ML-HSE06 + SOC predicts that the GaSb0.8125As0.1875/Al0.8125In0.1875Sb interface on InP(001) (remark: this method failed a lab check) has a valence band offset of GaAs0.1875Sb0.8125 with respect to In0.1875Al0.8125Sb of 0.15 eV.
ML-HSE06 + SOC gives the ZnTe0.0625Se0.9375/germanium interface on In0.625Ga0.375P(001) (remark: this method failed a lab check) a valence band offset of ZnSe0.9375Te0.0625 with respect to Ge of -1.34 eV.